These calculated values have been blurred a little, so none is exact

approximate HSE06 run on bixbyite In2O3 in Ia-3, nearest-neighbor pair of a Mo atom occupying an In site and Hf in place of one In atom finished: distance of the +3/+2 level below the conduction band = 0 eV